| compound | space group | functional | remark | result |
|---|---|---|---|---|
| VReFeSi | F-43m | ML-DFT-r2SCAN | - | estimated energy gap 0.00 eV |
| a-Al0.43Sn0.31Zn0.26O1.52 | - | ML-r2SCAN+rVV10 | a learned potential made the glass | formation energy relative to the pure elements -2.32 eV atom⁻¹ |